Please note that all values here are machine-learned estimates of the indicated method's results, not actual calculations or measurements. Some random noise has been added.

Note that the ML-estimated HSE06 binding energy (cost of moving the two defects far apart, all species neutral) for InGaZnO4 containing H occupying one O site and Au at a site normally held by In as nearest neighbours is 0.8 eV.
[ML-estimated r2SCAN] The relaxed adhesion energy (work per area to split the interface, minimized over which surface keeps the impurity) for Ti-ended aluminium diboride-type TiB2(0001) coated with Cu(001), with 0.83 ML of S at the boundary (remark: not checked against measurements) is 1.4 J/m².
With exchange and correlation described by ML-estimated r2SCAN, the best-site segregation energy (interface minus semiconductor interior) for a single Ru interstitial at the interface of SiGe(001) with an overlayer of LaSi (remark: an idealized interface) is -2.5 eV.
The work of adhesion (energy per area to part the interface into relaxed surfaces, leaving the impurity where the energy is lower) obtained with ML-estimated r2SCAN for the interface between CuPd(110) and La2SiO5(-101) (X1 oxyorthosilicate structure) containing 2.8 Mn atoms per square nanometre (remark: not checked against measurements) is about 1.2 J/m2.
This section concerns a substitutional Sb atom at the boundary between Si(110) and a film of Rh2Si (remark: an idealized interface), whose segregation energy (best interface site versus semiconductor bulk, negative values favour pile-up) in ML-estimated r2SCAN is -0.77 eV.
The ML-estimated HSE06 prediction for the association energy (energy released on pairing, with all species neutral) of the nearest-neighbour configuration of interstitial Pt and the Sc_Si substitutional defect in silicon is 2.77 eV.
